ZnS₀.₂₅Se₀.₆₂₅Te₀.₁₂₅/Ga₀.₃₇₅Al₀.₆₂₅As heterostructure (substrate: GaAs(001)) by ML-HSE06 + SOC (remark: this method failed a lab check) => electron barrier from the first layer into the second 0.30 eV
B2 HRb by ML-HSE06 => predicted band gap 3.83 eV
C10H8AgN3O2 [P2/c] by ML-r2SCAN+rVV10 => mean electron mass 4.2 m_e
amorphous Fe82B11Hf7 by ML-r2SCAN (remark: a learned potential made the glass) => density 8.33 g/cm³
O₅PTeTl [#155], at 300 K by ML-r2SCAN => isotopically pure lattice thermal conductivity 0.87 W/(m K)
AsO₅PtRa [#33] by ML-HSE06 => predicted band gap 1.18 eV
As₂Ba₄O [#64] by ML-r2SCAN (remark: without LO-TO splitting) => top optical phonon 346 cm-1
Sc2Fe3Si5 [Ibam], (112) surface by ML-r2SCAN => surface energy 1.75 J/m2
Bi₂ClNaSe₃ [#11], Bi antisite on the Na site (Bi_Na) by ML-r2SCAN+rVV10 with HSE06 band edges (remark: further charges may be stable) => transition level above valence band (+1/0) 1.55 eV
PdPt₃Rh₂ [#123] by ML-r2SCAN => bulk modulus 247 GPa
LaMg2MnGaP4 [P3], Mg and Mn on each other's sites, charge: 0 by ML-r2SCAN+rVV10 => energy to exchange two nearby atoms 0.23 eV
Fm-3m Co2MnAl(111) on P212121 BaSiO3(001) by ML-r2SCAN+rVV10 (remark: this method failed a lab check) => work of separation 1.14 J/m²
InMg₂NaTe₄ [#31] by ML-r2SCAN => electronic permittivity by r2SCAN 5.32
interface between K(110) and rutile-structured SnO₂(101) by ML-r2SCAN+rVV10 with HSE06 band edges => electron barrier -0.54 eV
CsNiO₃ [#148] by ML-r2SCAN => hole mass 6.4 m_e
Er₃La₃P₁₃Sm₆Ta₃ [#71] by ML-HSE06 (remark: 4f levels left out) => predicted band gap 0.00 eV
As₂Mn₄Mo₉NNi₂ [#44], neutral Ni vacancy (V_Ni), Ni-rich by ML-r2SCAN => defect formation energy 1.73 eV
O₆SrV₂ [#21] by ML-DD-RSH-CAM with spin-orbit coupling => predicted band gap 6.19 eV
FeSn₂Zn [#63] by ML-r2SCAN => predicted band gap 0.00 eV
L21 Co₂MnGe(100)/cubic Laves phase HfMo₂(100), lattice match 2 by ML-r2SCAN+rVV10 (remark: this method failed a lab check) => work of separation 5.43 J/m²
CaO₁₂Ti₄Zn₃ (211) surface [#204] by ML-r2SCAN => surface energy 1.26 J/m2
Ga₀.₇₅In₀.₂₅Sb/In₀.₁₈₇₅Al₀.₂₅Ga₀.₅₆₂₅As₀.₃₁₂₅Sb₀.₆₈₇₅ heterostructure (substrate: InAs(001)) by ML-HSE06 + SOC (remark: this method failed a lab check) => electron barrier from the first layer into the second -0.02 eV
IrNi₈Y₃ [#166] by ML-r2SCAN => phonon-limited resistivity at 300 K 38.8 μΩ cm
Ni₆RhSb [#123] by ML-r2SCAN => shear modulus 80 GPa
Rb2Pu2HfAs8S12 [P1] by ML-r2SCAN+rVV10 => predicted band gap 0.76 eV
AcCsLiS₂SbTe₂ [#194], neutral S vacancy (V_S), S-rich by ML-r2SCAN => defect formation energy 3.24 eV
AgGaLi₄Se₄ (100) surface [#11] by ML-r2SCAN => surface energy 0.29 J/m2
Pbca HfO2(010) on I-42d MgSiAs2(110) by ML-r2SCAN+rVV10 with HSE06 band edges => valence offset (film less substrate) -3.75 eV
a-Si₀.₅₄Hf₀.₄₂P₀.₀₄Ox by ML-r2SCAN+rVV10 (remark: a learned potential made the glass) => density 4.89 g/cm³
La₂O₇Pb₂ [#12], Pb antisite on the La site (Pb_La), in the growth that favours it most by ML-r2SCAN with HSE06 band edges (remark: further charges may be stable) => formation energy with Fermi level in mid gap 0.92 eV
Zr [#194], isolated As impurity by ML-r2SCAN => heat of solution from its element -1.45 eV
AgSn₅Sr₆ (011̄4) surface [#164] by ML-r2SCAN+rVV10 => surface energy 0.70 J/m2